Rough figures, taken from calculations and perturbed at random

formula	symmetry	system	method	remark	result
wurtzite AlN	P63mc	B_Al substitutional defect as a nearest neighbour of Ge occupying one Al site	approximate HSE06	-	+1/-1 ionization level above the VBM 4.31 eV
baddeleyite-type HfO2	-	complex of a W_Hf substitution and a V_Hf vacancy	approximate HSE06	W_Hf–v_Hf can rearrange into a lower defect	ε(-2/-3) referenced to the valence band edge 3.98 eV
bixbyite In2O3	-	Mg on In's site next to Mg on In's site	approximate HSE06	-	position of the 0/-2 level above the VBM 1.26 eV
sapphire (Al2O3)	-	Hf_Al substitution beside fluorine in place of one oxygen atom	approximate HSE06	-	thermodynamic charge transition level (+1/0) from the valence band 6.15 eV